Surrogate-model predictions

estimated r²SCAN+rVV10 gives P63mc ZnS(0001)A on Fm-3m ThO2(111) a separation work of 0.31 J/m². estimated r²SCAN+rVV10 predicts that tetragonal MoO2(100) deposited on β-Co(110) has a separation work of 1.83 J/m². estimated r²SCAN+rVV10 predicts that LaSb(100) deposited on ZnF2(101) (remark: this method failed a lab check: work of separation) has a separation work of 1.17 J/m². estimated r²SCAN+rVV10 gives Th(100) deposited on AgInSe2(103) (remark: this method failed a lab check: work of separation) a separation work of 2.45 J/m². estimated r²SCAN+rVV10 predicts that MoN(10-10) deposited on TiIr3(110) has a separation work of 4.63 J/m². estimated r²SCAN+rVV10 gives Cu3Au(111)/LiF(110) (remark: this method failed a lab check: a work of adhesion's change between two substrates) an ideal work of separation (W_sep) of 0.54 J/m². estimated r²SCAN+rVV10 predicts that Pmn21 Cu3PSe4(110) on I41/a BaAu2O4(100) has a separation work of 1.3 J/m². estimated r²SCAN+rVV10 predicts that Tm(0001) deposited on Ti2O(01-11) has a separation work of 2.71 J/m². estimated r²SCAN+rVV10 gives YPo(100) deposited on Mo2N(001) a separation work of 1.55 J/m². estimated r²SCAN+rVV10 predicts that FeAl3Si2(110) deposited on TaNi3(010) has a separation work of 4.67 J/m². estimated r²SCAN+rVV10 gives HfMo2(100) deposited on TiAlN2(001) [rock salt (100)] a separation work of 3.15 J/m². estimated r²SCAN+rVV10 gives LiAlSi(110) deposited on SnF3(100) a separation work of 1.44 J/m². estimated r²SCAN+rVV10 gives PtSb(10-11) deposited on YPo(100) a separation work of 1.97 J/m². estimated r²SCAN+rVV10 predicts that Ni3Sn4(001) deposited on IrO2(100) has a separation work of 2.18 J/m². estimated r²SCAN+rVV10 gives HfSiO4(101) deposited on cubic ZnS(110) a separation work of 0.93 J/m². estimated r²SCAN+rVV10 predicts that ZrSi2(021) deposited on TmMg(100) has a separation work of 3.02 J/m². estimated r²SCAN+rVV10 predicts that Hf5Al3N(10-10) deposited on Li2S(110) (remark: this method failed a lab check: work of separation) has a separation work of 1.02 J/m². estimated r²SCAN+rVV10 predicts that BaAg5(10-10) deposited on K3As(10-11) (remark: this method failed a lab check: work of separation) has a separation work of 0.65 J/m². estimated r²SCAN+rVV10 gives ZrSiSe(001) deposited on β-Co(110) a separation work of 1.53 J/m². estimated r²SCAN+rVV10 predicts that TaP(001) deposited on Au(110) has a separation work of 3.88 J/m². estimated r²SCAN+rVV10 predicts that ZrTe2(0001) deposited on ZrH2(101) has a separation work of 0.8 J/m². estimated r²SCAN+rVV10 gives SmRh(110) deposited on SrF2(110) (remark: this method failed a lab check: work of separation) a separation work of 0.91 J/m². estimated r²SCAN+rVV10 predicts that Pt(100) deposited on Co2MnSi(111) has a separation work of 5.04 J/m². estimated r²SCAN+rVV10 predicts that P63/mmc Ti(0001) on Pnma Ir2Si(001) has a separation work of 5.72 J/m². estimated r²SCAN+rVV10 gives HoTl(100) deposited on YPt2(110) a separation work of 3.7 J/m². estimated r²SCAN+rVV10 predicts that Cu3Sn(001) deposited on CaSe(100) (remark: this method failed a lab check: work of separation) has a separation work of 0.64 J/m². estimated r²SCAN+rVV10 predicts that ScPd3(100) deposited on Nb(111) has a separation work of 3.71 J/m². estimated r²SCAN+rVV10 predicts that YCuO2(11-20) deposited on BeTe(110) has a separation work of 0.76 J/m². estimated r²SCAN+rVV10 gives Fm-3m InTe(111) on I4/mmm Bi2O2Se(101) (remark: this method failed a lab check: work of separation) a separation work of 0.56 J/m². estimated r²SCAN+rVV10 gives Pd(001)/corundum-structured In2O3(0001) (remark: this method failed a lab check: a work of adhesion's change between two substrates) an ideal work of separation (W_sep) of 1.6 J/m². estimated r²SCAN+rVV10 gives FeNi(001) deposited on Mn2Au(001) a separation work of 3.85 J/m². estimated r²SCAN+rVV10 gives Co2FeAl(100) deposited on BaH2(100) (remark: this method failed a lab check: work of separation) a separation work of 1.79 J/m².